{"formula": "ScRh2ZnTa2", "sg": "P-3m1", "xc": "ML-r2SCAN", "stiffness matrix element C33 [GPa]": 239}
{"formula": "trigonal Co2AlSi2(01-11)/orthorhombic Au2O3(010) stack", "xc": "ML-r2SCAN+rVV10", "interface dipole Δ [eV]": -1.44}
{"formula": "CaTiO3", "sg": "Pnma", "case": "Ca vacancy, in the growth that favours it most", "xc": "ML-r2SCAN with HSE06 band edges", "remark": "further charges may be stable", "formation energy (charge -1, Fermi level at VBM) [eV]": 4.70}
{"formula": "AlHgSc", "sg": "Pbcm", "xc": "ML-r2SCAN", "intensity reflection coefficient at 550 nm [%]": 50.4}
{"formula": "In16Sb7As7N2", "sg": "F-43m", "xc": "ML-r2SCAN", "stiffness matrix element C11 [GPa]": 81}
{"formula": "ThSiS4", "sg": "I41/acd", "xc": "ML-r2SCAN", "phonon band centre [cm⁻¹]": 243}
{"formula": "Sr2Sc2(Ga2O5)(GaO3)2", "sg": "P-1", "xc": "ML-r2SCAN", "universal anisotropy index (5G_V/GR + KV/KR − 6)": 0.90}
{"formula": "tetragonal FePt(001)/orthorhombic Y3TaO7(010), fit 2", "xc": "ML-r2SCAN+rVV10 with HSE06 band edges", "remark": "this method failed a lab check", "Schottky barrier height for holes [eV]": 3.46}
{"formula": "FeSiAs2O8", "sg": "I-4m2", "xc": "ML-r2SCAN+U", "mean-field estimate of the ordering temperature [K]": 6.3}
{"formula": "PtSn4CaS6", "sg": "P21/m", "xc": "ML-r2SCAN", "stiffness matrix element C13 [GPa]": 26}
{"formula": "BaCaCr", "sg": "P63/mmc", "case": "neutral Ba vacancy", "xc": "ML-r2SCAN", "ΔM_tot per vacancy [Bohr magnetons]": 0.109}
{"formula": "GaCuMn", "sg": "P63/mmc", "xc": "ML-r2SCAN", "vt [km/s]": 2.88}
{"formula": "NaLiMg2GaP3O12", "sg": "Iba2", "xc": "ML-r2SCAN, of the electrons alone, at long wavelengths", "refractive index": 1.617}
{"formula": "Pb2Hf4C3", "sg": "R-3m", "xc": "ML-r2SCAN", "imaginary part of the interband dielectric function at 1 eV": 24.8}
{"formula": "CH7N7S4", "sg": "Pc", "xc": "ML-r2SCAN+rVV10 shifted to the HSE06 gap", "reciprocal dispersive power": 18.9}
{"formula": "orthorhombic SiS2(010)/matlockite-type PbBrF(001) stack", "xc": "ML-r2SCAN+rVV10", "minimum interfacial distance [Å]": 3.60}
{"formula": "CuRbO", "sg": "I4/mmm", "case": "Rb-site vacancy (VRb)", "xc": "ML-r2SCAN with HSE06 band edges", "remark": "further charges may be stable", "transition level ε(0/−) measured down from the CBM [eV]": 2.01}
{"formula": "Na2Sr2C3O9", "sg": "Amm2", "xc": "ML-r2SCAN shifted to the HSE06 gap", "refractive index in the long-wavelength limit": 1.580}
{"formula": "SnBa4P4", "sg": "P-43n", "xc": "ML-r2SCAN+rVV10", "mass per unit volume [g cm⁻³]": 4.52}
{"formula": "Sc4CrTm3O12", "sg": "Pm", "xc": "ML-r2SCAN + SOC", "conduction-band spin splitting [meV]": 0.4}
{"formula": "Nb5Fe7O18", "sg": "P1", "xc": "ML-r2SCAN", "mean-field estimate of the ordering temperature [K]": 332}
{"formula": "IrNiPdPt", "sg": "I-4m2", "xc": "ML-r2SCAN", "stiffness matrix element C11 [GPa]": 360}
{"formula": "Nb2V3As4Pd4W", "sg": "P2", "xc": "ML-r2SCAN", "mean sound velocity vm [km/s]": 2.94}
{"formula": "HfGa24Ge5O48", "sg": "P2/m", "xc": "ML-r2SCAN shifted to the HSE06 gap", "birefringence at 589 nm": 0.037}
{"formula": "CoTi2TaHf24N31", "sg": "Pm", "xc": "ML-HSE06", "volume magnetization μ0M [T]": 0.009}
{"formula": "Cd5Sc3O9Cl", "sg": "Cm", "xc": "ML-r2SCAN", "Debye temperature θD [K]": 354}
{"formula": "CdC12N2H10Br2", "sg": "P-1", "xc": "ML-r2SCAN+rVV10", "E [GPa]": 17.1}
{"formula": "Co3MgCs8F16", "sg": "I4/mmm", "xc": "ML-r2SCAN", "energy of the lowest non-ferromagnetic order relative to the ferromagnetic state [meV per magnetic atom]": -8}
{"formula": "C14H15N3O3", "sg": "P-1", "xc": "ML-r2SCAN+rVV10 shifted to the HSE06 gap", "theoretical maximum power conversion efficiency of a 0.5 μm thick solar cell from direct absorption [%]": 2.7}
{"formula": "C10H20N4O4Se", "sg": "P2/c", "xc": "ML-r2SCAN+rVV10 shifted to the HSE06 gap", "direct-transition absorption onset at α = 1 × 10⁴ cm⁻¹ [eV]": 4.37}
{"formula": "Mg8Si7GePdPt7", "sg": "P213", "xc": "ML-r2SCAN", "imaginary part of the interband dielectric function at 0.75 eV": 49.3}
{"formula": "rubidium vanadyl phosphate", "sg": "P212121", "xc": "ML-r2SCAN+U and HSE06", "IR intensity of the most intense mode [km/mol]": 1052}